{"compound": "K0.5Ag0.5Ta0.5Nb0.5O3/CaHf0.75Ge0.25O3 on NaNbO3(001)", "method": "an ML model of a dielectric-dependent hybrid + spin-orbit coupling", "remark": "this method failed a lab check", "conduction band lineup (CaHf0.75Ge0.25O3 measured from K0.5Ag0.5Ta0.5Nb0.5O3) [eV]": 3.1}
{"compound": "Ni3Sb on diamond(001)", "method": "ML-r2SCAN with HSE06 band edges", "remark": "this method failed a lab check", "n-type Schottky barrier height [eV]": 4.4}
{"compound": "film of CoAsS(100) on Ni3Ge(100)", "method": "ML-r2SCAN+rVV10", "remark": "this method failed a lab check", "work of interfacial separation [J m⁻²]": 3.4}
{"compound": "Cs2Li2HfS4 (cesium lithium hafnium sulfide)", "space_group": "P42/mcm, No. 132", "method": "ML-r²SCAN", "modulus of elasticity in shear [GPa]": 13}
{"compound": "BaPtZn2 intermetallic", "space_group": "R3m, No. 160", "method": "ML-r²SCAN", "free-carrier plasma frequency [eV]": 4.7}
{"compound": "film of 1T'-MoTe2(001) on RbLaO2(10-14)", "method": "ML-r2SCAN+rVV10", "remark": "this method failed a lab check", "work of interfacial separation [J m⁻²]": 0.4}
{"compound": "Zr3Be3C (zirconium beryllium carbide)", "space_group": "Fd-3m, No. 227", "system": "(100) surface", "method": "ML-r²SCAN", "surface energy σ [J m⁻²]": 2.1}
{"compound": "Ni4Au5 intermetallic", "space_group": "P1, No. 1", "method": "ML-HSE06", "predicted energy band gap [eV]": 0.0}
{"compound": "crystalline HfWC2–a-SiO2 interface", "method": "ML-r²SCAN", "remark": "a learned potential made the glass; this method failed a lab check", "gate electrode EWF [eV]": 3.9}
{"compound": "K6 Pd5 S9 Se3 Si2", "space_group": "Cmc21, No. 36", "method": "ML-r²SCAN", "m_h [m_0]": 5}
{"compound": "X2 oxyorthosilicate-type Y2SiO5(001) covered by Cd(0001)", "method": "ML-r2SCAN+rVV10 with HSE06 band edges", "n-type Schottky barrier height [eV]": 3.0}
{"compound": "C3H6N8", "space_group": "P-1, No. 2", "method": "ML-r2SCAN+rVV10", "m_e* [m_0]": 8}